Surrogate-model predictions

* HfZrO4 (space group Pc), Al on Hf's site next to P on O's site, an ordered alloy: ML-predicted HSE06 hybrid DFT (remark: shallow levels aren't counted) transition level above valence band (+4/+2) 2.48 eV
* cubic diamond (carbon), Na_{i}-H_{i}: estimated HSE06 hybrid DFT binding energy (positive if they attract) (H_i(0) + Na_i(+1) → H_i–Na_i(+1)) 0.48 eV
* monoclinic zirconium(IV) oxide (space group P2_1/c), Zn_{Zr}-W_{Zr}: estimated HSE06 hybrid DFT binding energy (positive if they attract) (W_Zr(+1) + Zn_Zr(-2) → W_Zr–Zn_Zr(-1)) 0.67 eV
* diamond-cubic Ge (space group Fd-3m), Al on Ge's site next to Cl on Ge's site: ML-HSE06 hybrid DFT binding energy (positive if they attract) (Al_Ge(-1) + Cl_Ge(+2) → Al_Ge–Cl_Ge(+1)) 1.35 eV
* hexagonal lanthanum sesquioxide (space group P-3m1), H_{i}-As_{La}: ML-HSE06 hybrid DFT (remark: shallow levels aren't counted) transition level above valence band (+3/+1) 2.44 eV
* LiTaO3 (space group R3c), Zr migration by the interstitial mechanism, rhombohedral, charge +2: ML-HSE06 hybrid DFT migration barrier 2.3 eV
* rutile titanium(IV) oxide (space group P4_2/mnm), Ta_{Ti}-Nb_{Ti}: ML-estimated HSE06 hybrid DFT (remark: shallow levels aren't counted) transition level above valence band (+2/+1) 3.13 eV
* 2H-tungsten(IV) sulfide (space group P6_3/mmc), Re_{W}-Nb_{W}: ML-estimated HSE06 hybrid DFT binding energy (positive if they attract) (between neutral defects) 1.49 eV